crystal	space group	system	functional	remark	result
AgCd₂Y₆	P6̄2m, No. 189	neutral Cd-site vacancy, in the cadmium-rich limit	ML-r²SCAN+rVV10	-	defect formation energy 1.91 eV
SrMgCuSi	R3m	-	ML-r2SCAN meta-GGA	-	shear modulus μ 30.0 GPa
largely disordered IrTi on amorphous HfO2 with 7 O/nm² between them	-	-	ML-r2SCAN meta-GGA	a learned potential made the glass	work of separation with slabs frozen at the interface geometry 3.91 J m-2
bilayer CdBr2O6	-	-	ML-r²SCAN+rVV10	this method failed a lab check	work of separation 0.557 J m-2